{"compound": "LiI(100) (Fm-3m)/ZnO(0001)A (P63mc) heterojunction", "method": "ML-r²SCAN+rVV10 with HSE06 band edges", "valence-band offset (LiI minus ZnO) [eV]": 0.94}
{"compound": "ZnAl2S4(100) (Fd-3m)/CdTe(110) (F-43m) heterojunction, lattice match 2", "method": "ML-r²SCAN+rVV10 with HSE06 band edges", "valence-band offset (ZnAl2S4 minus CdTe) [eV]": -1.69}
{"compound": "Pnma GeSe(100) on P63/mmc BaAgP(10-10)", "method": "ML-r²SCAN+rVV10 with HSE06 band edges", "valence-band offset (GeSe minus BaAgP) [eV]": -0.91}
{"compound": "Im-3 IrP3(100) on Pmn21 AgCu2PS4(010)", "method": "ML-r²SCAN+rVV10 with HSE06 band edges", "valence-band offset (IrP3 minus AgCu2PS4) [eV]": 1.28}
{"compound": "Ag2SO4(011) (Fddd)/CdS(110) (F-43m) heterojunction", "method": "ML-r²SCAN+rVV10 with HSE06 band edges", "valence-band offset (Ag2SO4 minus CdS) [eV]": -0.41}
{"compound": "KDyS2(10-11) (R-3m)/ZrO2(001) (P42/nmc) heterojunction", "method": "ML-r²SCAN+rVV10 with HSE06 band edges", "remark": "4f levels left out", "valence-band offset (KDyS2 minus ZrO2) [eV]": 2.83}
{"compound": "AgGaTe2(110) (I-42d)/ZnS(110) (F-43m) heterojunction", "method": "ML-r²SCAN+rVV10 with HSE06 band edges", "valence-band offset (AgGaTe2 minus ZnS) [eV]": 1.40}
{"compound": "Mg2Si(111) (Fm-3m)/Ga2O3(100) (C2/m) heterojunction", "method": "ML-r²SCAN+rVV10 with HSE06 band edges", "valence-band offset (Mg2Si minus Ga2O3) [eV]": 4.06}
{"compound": "CuBr(110) (F-43m)/AlInN2(100) (Pmc21) [wurtzite (11-20)] heterojunction", "method": "ML-r²SCAN+rVV10 with HSE06 band edges", "valence-band offset (CuBr minus AlInN2) [eV]": 0.81}
{"compound": "RbTbSe2(11-20) (R-3m)/Si(100) (Fd-3m) heterojunction, lattice match 2", "method": "ML-r²SCAN+rVV10 with HSE06 band edges", "remark": "4f levels left out", "valence-band offset (RbTbSe2 minus Si) [eV]": -1.39}
{"compound": "MgCl2(0001) (P-3m1)/GdTaO4(010) (P2/c) heterojunction", "method": "ML-r²SCAN+rVV10 with HSE06 band edges", "remark": "4f levels left out", "valence-band offset (MgCl2 minus GdTaO4) [eV]": -0.64}
{"compound": "LaAsTe(001) (Pnma)/Ba3TiS5(001) (I4/mcm) heterojunction", "method": "ML-r²SCAN+rVV10 with HSE06 band edges", "valence-band offset (LaAsTe minus Ba3TiS5) [eV]": 0.89}